Formula	Space group	Case	Method	Remark	Result
Na6FeSb4Se7	R-3m	-	ML-DFT-PBEsol	-	estimated band gap 0.1 eV
RbBe4(BO3)3	Pnma, no. 62	-	ML-DFT-r2SCAN	-	shear modulus 48 GPa
film of Ba3Ta on a-Al2O3	-	-	ML-DFT-r2SCAN	a learned potential made the glass; this method failed a lab check	effective work function 3.3 eV
Rh(001) on Mo-ended SrMoO3(001) (cubic perovskite structure)	-	-	ML-r²SCAN+rVV10	this method failed a lab check	work of separation 2.9 J/m²
La6Sc6ZnIn2Au2	Pm, no. 6	-	ML-DFT-r2SCAN	-	shear modulus 25 GPa
HfO2(111) [Fm-3m] grown on AgLaOS(102) [P4/nmm]	-	-	ML-r²SCAN+rVV10	this method failed a lab check	work of separation 1.1 J/m²
baghdadite (Ca3ZrSi2O9)	-	La-on-Ca substitution (LaCa), at the allowed chemical potentials that minimize its formation energy	ML-r²SCAN with HSE06 band edges	further charges may be stable	formation energy with Fermi level in mid gap -1.0 eV
TiCdMoMn	P4mm	-	ML-DFT-r2SCAN	-	estimated band gap 0.0 eV